# Approximate values from a learned model for possibly hypothetical materials

Calculations on MgRh/H-terminated diamond (001) with ML-r²SCAN with HSE06 band edges (remark: this method failed a lab check) yield an E_c − E_F at the interface of 4.53 eV.
Calculations on LaCoRhGa2 in No. 129 with ML-r2SCAN meta-GGA yield a modulus of elasticity in shear of 37.2 GPa.
With ML-r²SCAN+rVV10 with HSE06 band edges, we obtain for the point defect Mg_{In} in kesterite CuZn2InS4 (remark: further charges may be stable) an ε(0/-) − E_v of 0.16 eV.
Calculations on Fm-3m Ag(110) on P42/nmc Zn3P2(100) with ML-r²SCAN+rVV10 with HSE06 band edges (remark: this method failed a lab check) yield an E_c − E_F at the interface of 0.89 eV.
Calculations on RbNa3Tc2F12 in P-3m1 with ML-r²SCAN and HSE06 yield a high-frequency dielectric constant of 2.10.
Calculations on the point defect V_{C}⁰ in BaC2O4·2H2O in No. 14 (μ_C at the C-rich limit) with ML-r²SCAN+rVV10 yield a formation energy of 2.94 eV.
With ML-HSE06 hybrid DFT, we obtain for the CaIr2O6 (10-11) surface in No. 162 (from the bulk band edges) an ionization energy of 6.43 eV.
Calculations on LiAs2H25C14N2O10 in No. 2 with ML-HSE06 hybrid DFT yield a predicted band gap E_g of 4.62 eV.